Learned estimates of DFT results for possibly hypothetical materials:

[ML-r²SCAN] Y2Ti3ZnAs4 [P-4m2]: free-carrier plasma frequency = 2.7 eV